Estimates, from a fitted model

Columns: ML-estimated characteristic Debye temperature [kelvins]; ML-estimated fusion temperature [K]; ML-estimated coefficient of thermal expansion [10⁻⁶/K]
La3Mn4Si4: 341 1565 13.2
CaAs2: 288 1290 15.4
AsPd: 240 993 13.7
Mn2AlC (space group P63/mmc): 595 1634 11.6
OsBi: 189 1413 9.0
LaMgSn (space group F-43m): 247 1595 13.8
Zr4In2S: 271 1804 10.6
Rb3O: 99.2 641 44.4
N2RhIn8: 216 849 14.5
Ru0.99Ir0.01: 548 2538 6.7
HoTiNi11: 397 1599 11.1
Al1.01Co0.495Au0.198Cu0.297 (space group Pm-3m): 439 1402 12.5
EuTe3: 163 1183 17.9
Ti2Al2SiGe: 531 1689 11.7
HfMo: 261 2497 6.6
Ca2YAg5S6: 243 1414 15.4